Rough figures, taken from calculations and perturbed at random

crystal & symmetry & case & theory & remark & result \\
\hline
ferroelectric orthorhombic HfO$_{2}$ & - & pair made of Y incorporated on the Hf sublattice and the H interstitial & approximate HSE06 & - & transition level above valence band (0/-2) 3.93 eV \\
α-Al2O3 & R-3c & Si on Al's site next to a vacancy of Al & approximate HSE06 & Si_Al–v_Al(+3) can rearrange into a lower defect; the host may rearrange around Si_Al–v_Al(+3); Si_Al–v_Al(+2) can rearrange into a lower defect; the host may rearrange around Si_Al–v_Al(+2); Si_Al–v_Al can rearrange into a lower defect & transition level above valence band (+3/+2) 0.32 eV \\